According to ML-r2SCAN+rVV10 with HSE06 band edges, a hexagonal NbN(10-10) contact to CaIn2P2(0001) (remark: this method failed a lab check) has an electron Schottky barrier of 1.07 eV. According to ML-r2SCAN+rVV10 with HSE06 band edges, a Sn(100) contact to cubic C(100) (remark: this method failed a lab check) has an electron Schottky barrier of 4.43 eV. At the ML-r2SCAN+rVV10 with HSE06 band edges level, Fm-3m Ni(100) on P-1 Te3SeO8(001) (remark: this method failed a lab check) shows an electron Schottky barrier of 1.58 eV. At the ML-r2SCAN+rVV10 with HSE06 band edges level, a Hf5Ge3(0001) contact to InSe(0001) (P63/mmc) (remark: this method failed a lab check) shows an electron Schottky barrier of 0.76 eV. At the ML-r2SCAN+rVV10 with HSE06 band edges level, a Ni3Sn4(001) contact to Ba3V2O8(0001) (remark: this method failed a lab check) shows an electron Schottky barrier of 1.44 eV. According to ML-r2SCAN+rVV10 with HSE06 band edges, a V(110) contact to CaMg2Bi2(0001) (remark: this method failed a lab check) has an electron Schottky barrier of 0.20 eV. According to ML-r2SCAN+rVV10 with HSE06 band edges, Cmcm HfTe5(010) on P63mc BeO(10-10) (remark: this method failed a lab check) has an electron Schottky barrier of 5.54 eV. According to ML-r2SCAN+rVV10 with HSE06 band edges, an IrO2(110) contact to monoclinic HfO2(11-1) (remark: this method failed a lab check) has an electron Schottky barrier of 3.45 eV.